ML estimates for materials that may not exist:

Crystal & Symmetry & Functional & Total infrared intensity [km/mol] \\
\hline
cubic Ba$_2$CaO$_6$W & - & ML-r2SCAN & 10490 \\
LaInSe3 & P63/mmc & ML-r2SCAN & 1524 \\
Cd2Pd3O8 & C2/m & ML-r²SCAN+U and HSE06 & 6758 \\
Al$_2$La$_6$MgMnS$_{14}$ & Pmma, no. 51 & ML-r²SCAN and HSE06 & 11991 \\
BaP$_2$SrZn & Cmc2$_1$, no. 36 & ML-r²SCAN+rVV10 and r²SCAN & 2379 \\
InS & R-3m, no. 166 & ML-r²SCAN+rVV10 and r²SCAN & 589 \\
Rb2Hg(CO3)2 & C2/m & ML-PBEsol+U & 6843 \\
AgCl$_6$MgSc & P-31c, no. 163 & ML-r2SCAN & 2209 \\
TeInS & C2/m & ML-r²SCAN+rVV10 and r²SCAN & 1050 \\
Ag$_2$GeS$_3$SeSr & P1, no. 1 & ML-r²SCAN+rVV10 and r²SCAN & 1865 \\
Tm(SeO3)F & P2_1/c & ML-r2SCAN & 3152 \\
C$_2$O$_{11}$Sr$_4$Zn$_3$ & P-1, no. 2 & ML-r2SCAN & 13588 \\